These calculated values have been blurred a little, so none is exact.

Based on approximate r2SCAN (VASP, relaxed), the segregation energy relative to the bulk for substitutional In on Si site 2 (2 Ti and 2 Si neighbors) in layer 1 of the a-Ti0.50Si0.50/Si interface (sample 10) is estimated at -1.5 eV.
Result for N migration by the vacancy mechanism in HfO2 (Pca21, polar orthorhombic, on O's site, paired with a vacancy of O, charge +1), approximate r2SCAN level, highest transition state energy for dopant hopping: about 1.14 eV.
Within approximate r2SCAN, the metastable (1+/0) defect level above the top of the valence band for a carbon–lithium defect pair (C_O–Li_i) in beta-gallium sesquioxide (C2/m, #12) comes to about 2.34 eV.
If approximate r2SCAN (VASP, on a learned potential's structure, coarse mesh) is used for the Si-doped W Σ9(114) GB (configuration 2, dopant in place of the host atom with large free volume), the resulting segregation energy per defect is about -0.1 eV.
For reference, the approximate r2SCAN binding energy for Mg_Hf^{1+} + Y_Hf^{1-} -> (Mg_Hf–Y_Hf)^{0} (positive if bound) for a magnesium–yttrium defect pair (Mg_Hf–Y_Hf) in hafnium zirconate (HfZrO4) (Pc, #7, chemically ordered alloy) (remark: Mg_Hf–Y_Hf can rearrange into a lower defect; the host may rearrange around Mg_Hf(+1); a lower state of Mg_Hf(+1) may be missing) is 1.00 eV.
The ΔE_m for 3D migration obtained with approximate r2SCAN for diffusion of cobalt-site tantalum via cobalt vacancies in hcp cobalt metal is 1.0 eV.
Method: approximate r2SCAN; property: (1+/1−) defect level above the top of the valence band; structure: P on C's site next to S on C's site in C (Fd-3m); value: 3.33 eV.
For the n-type Schottky barrier for Pbam Y4C5(010) on a Fm-3m Mg2Sn(110) substrate (remark: this method failed a lab check: a barrier's change between two metals on one substrate), the approximate r2SCAN+rVV10 with HSE06 band edges value is about 0.3 eV.
Entry for diffusion of silver-site cobalt via silver vacancies in fcc metallic silver: approximate r2SCAN E_b (solute–vacancy, positive = attractive) = about 0.00 eV.
Result for a β-Al0.75In0.25GaO3/β-AlGaO3 heterostructure on β-AlGaO3(010) (remark: this method failed a lab check: barrier for holes), approximate dielectric-dependent hybrid + SOC level, valence band offset (β-Al0.75In0.25GaO3 relative to β-AlGaO3): -0.12 eV.
The binding energy for P_C^{1+} + H_i^{0} -> (P_C–H_i)^{1+} (positive if bound) for a phosphorus–hydrogen defect pair (P_C–H_i) in diamond (carbon), according to approximate r2SCAN, is about -0.28 eV.
